Machine-learning estimates, not calculations

surrogate HSE06 run on β-Ga2O3, complex of Ba at a site normally held by Ga and one Ti atom in place of a host Ga atom at nearest-neighbour separation finished: neutral binding energy = 3.01 eV
surrogate HSE06 run on α-quartz SiO2, Zr on Si's site next to interstitial Fe finished: binding energy (positive if they attract) (between neutral defects) = 0.5 eV
ML-HSE06 run on germanium, O on Ge's site next to S on Ge's site finished: binding energy (positive if they attract) (Fermi level at the valence band's top) = 1.78 eV
ML-estimated HSE06 run on wurtzite GaN, complex of substitutional phosphorus on the gallium sublattice and a missing nitrogen atom finished: binding energy (positive if they attract) (P_Ga(0) + v_N(0) → P_Ga–v_N(0)) = 1.98 eV
surrogate HSE06 run on hexagonal La2O3 (P-3m1), complex of Ge substituting for La and Zn replacing a La atom finished: pair binding energy (Ge_La(-3) + Zn_La(-1) → Ge_La–Zn_La(-4)) = 0.13 eV
surrogate HSE06 run on zinc-blende BN, Mg on B's site next to interstitial Fe finished: binding energy in the neutral charge state = 4.99 eV
ML-predicted HSE06 run on β-Si3N4, single Be atom replacing Si paired with substitutional Al on the Si site at nearest-neighbour distance finished: defect-pair binding energy for Al_Si(0) + Be_Si(0) + h⁺ → Al_Si–Be_Si(+1) = 0.68 eV
ML-estimated HSE06 run on sinoite (Si2N2O), As on O's site next to interstitial Cu finished: binding energy (positive if they attract) (As_O(-1) + Cu_i(+1) → As_O–Cu_i(0)) = 1.59 eV
estimated HSE06 run on monoclinic HfO2, Mg on Hf's site next to Mo on Hf's site finished: defect-pair binding energy for Mg_Hf(-2) + Mo_Hf(+1) → Mg_Hf–Mo_Hf(-1) = 0.65 eV
estimated HSE06 run on zinc-blende InP (F-43m), C_In-Zn_In pair finished: charge-neutral pair binding energy = 1.68 eV
estimated HSE06 run on α-Al2O3, 1NN complex of Na substituting for Al with Zn on the Al sublattice finished: energy gain upon Na_Al(+1) + Zn_Al(0) → Na_Al–Zn_Al(+1) = 0.62 eV
ML-predicted HSE06 run on 4H-SiC, zinc substituting for carbon beside an In_Si substitution finished: binding energy of the complex formed via In_Si(-1) + Zn_C(0) → In_Si–Zn_C(-1) = 0.52 eV
ML-predicted HSE06 run on silicon, substitutional Ag on the Si site immediately neighbouring a single N interstitial finished: complex binding energy for total charge -1 = 1.47 eV
ML-estimated HSE06 run on Hf0.5Zr0.5O2 in hafnia's polar orthorhombic form, with Hf and Zr in alternate (001) planes, Ga_Hf-O_i complex finished: binding energy, neutral complex from neutral partners = 0.85 eV
ML-predicted HSE06 run on zinc-blende GaAs (F-43m), nearest-neighbour configuration of an extra Cl atom between lattice sites and I occupying one As site finished: binding energy (positive if they attract) (I_As(+2) + Cl_i(-1) → I_As–Cl_i(+1)) = 0.91 eV
ML-estimated HSE06 run on rhombohedral LaAlO3 (R-3c), F on O's site next to interstitial Li finished: pair binding energy at total charge +2 = -0.07 eV